Estimates only: a machine-learned model predicted what each named method would give, and no value below is a calculation or measurement. Some random noise has been added.

Note that the estimated HSE06 binding energy (cost of moving the two defects far apart, all species neutral) for monolayer WSe2 with substitutional C on the Se site sitting right next to Sb at a site normally held by Se is about 1.03 eV.
The estimated HSE06 number for the pairing energy (isolated neutral defects minus neutral pair, positive if bound) of an extra Ni atom on the monolayer and Na at a site normally held by W side by side in monolayer WSe2 is 2.11 eV.
Q: What is the estimated r2SCAN+rVV10 work of adhesion (energy per area to part the interface into relaxed surfaces, leaving the impurity where the energy is lower) for an overlayer of Au(111) on corundum-structured Ga2O3(11-20) with an amount of C equivalent to 0.82 ML at the buried interface (remark: this method failed a lab check: a work of adhesion's change between two substrates)? A: 0.6 J m⁻².
The entry for the Hf_Si–Sr_Si center in zincblende SiGe (alloy with ordered site occupancy) records the estimated HSE06 binding energy (neutral pair from neutral constituents, isolated defects minus complex) as about 0.9 eV.
Modelling Sn on Si's site next to interstitial C in zinc-blende SiGe (F-43m, an ordered alloy) with estimated HSE06, one finds that the Eb (positive = bound) for neutral pair from neutral constituents is 0.8 eV.
The interstitial trapping energy for a single Be3V defect in silicon-I after capturing a single Hf interstitial (remark: all defects neutral), according to estimated HSE06, is 2.7 eV.
For the binding energy of the complex (neutral defects, positive = bound) of the Li interstitial next to Mg at a substitutional site in Ge, estimated HSE06 yields about 1.47 eV.
Estimated r²SCAN puts the film-substrate work of separation (including relaxation, with the impurity remaining on the surface where it is more stable) for Sc(0001) on VB(111) with 5.7e14 F atoms per square centimetre where the two meet (remark: not checked against measurements) at about 2.53 J m⁻².
According to estimated HSE06, the complex binding energy (neutral defects, > 0 is attractive) for a pair made of zirconium at the germanium position and hafnium at the germanium position (Zr<sub>Ge</sub>–Hf<sub>Ge</sub>) in zincblende Si<sub>0.5</sub>Ge<sub>0.5</sub> (chemically ordered alloy) equals 1.0 eV.
Estimated HSE06 predicts the binding energy (positive if they attract) (between neutral defects) for the Crᵢ–Feᵢ pair in monoclinic zirconia to be 0.69 eV.
Density functional theory with estimated HSE06 puts the binding energy of the complex for neutral pair from neutral constituents (positive if bound) for the (Au_Ge + Na_Ge) complex in diamond-cubic Ge at about 1.59 eV.
System: the NiSi/SiGe(110) interface with an interstitial Pd atom (remark: an idealized interface); functional: estimated r²SCAN; energy of segregation (dopant at the optimal interface site minus dopant in the semiconductor): -1.19 eV.
